tungsten mononitride/silicon(111) stack, with interfacial Zr; ML-r2SCAN with HSE06 band edges (remark: this method failed a lab check); E_c − E_F at the interface: 0.25 eV
Y5Si3/gallium antimonide (001) stack; ML-r2SCAN with HSE06 band edges (remark: this method failed a lab check); E_c − E_F at the interface: 0.16 eV
CaAg on ZnO(0001); ML-r2SCAN with HSE06 band edges (remark: this method failed a lab check); E_c − E_F at the interface: -0.28 eV
YGe on InGaAs2(001); ML-r2SCAN with HSE06 band edges (remark: this method failed a lab check); E_c − E_F at the interface: -0.32 eV
palladium antimonide/c-BN(110) stack; ML-r2SCAN with HSE06 band edges (remark: this method failed a lab check); E_c − E_F at the interface: 2.62 eV
NbRh/gallium phosphide (001) stack; ML-r2SCAN with HSE06 band edges (remark: this method failed a lab check); E_c − E_F at the interface: 1.13 eV
ZrRuSi/β-Ga2O3(-201) stack; ML-r2SCAN with HSE06 band edges (remark: this method failed a lab check); E_c − E_F at the interface: -0.17 eV
ScCu/gallium arsenide (001) stack; ML-r2SCAN with HSE06 band edges (remark: this method failed a lab check); E_c − E_F at the interface: 0.30 eV